# Surrogate-model predictions for materials that may not exist

compound, symmetry, method, single-crystal elastic constant C13 [GPa]
SrCuSi3, "I4mm, no. 107", ML-DFT-r2SCAN, 49
ScPtZnAl, "C2/m, no. 12", ML-DFT-r2SCAN, 93
SrPt3B2, P6/mmm, ML-DFT-r2SCAN, 135
Zn2PuTe4, C2/m, ML-r²SCAN+rVV10, 22
HfBa2C3, "Immm, no. 71", ML-DFT-r2SCAN, 31
Si3Mg4, "C2/m, no. 12", ML-DFT-r2SCAN, 37
HfTeS, "P3m1, no. 156", ML-r²SCAN+rVV10, 9
FeNb2AlB8, "P6/mmm, no. 191", ML-DFT-r2SCAN, 96